Estimates from a network trained on simulations for possibly hypothetical materials:

ML-DFT-HSE06 run on Na6I5Br (space group C2/m) finished: estimated energy gap = 4.77 eV
ML-DFT-r2SCAN run on Mn2SiSe4 (space group Pnma) finished: electron effective mass = 0.85 m₀
ML-DD-RSH-CAM run on B1 aluminium nitride, titanium dopant on an aluminum site (remark: further charges may be stable) finished: (1+/0) charge transition level above the VBM = 2.73 eV
ML-r²SCAN+rVV10 with HSE06 band edges run on rhombohedral Ba3As2O8(01-12) on top of hexagonal BaAgP(11-20), coincidence cell 2 finished: valence band offset (film relative to the substrate) = -4.28 eV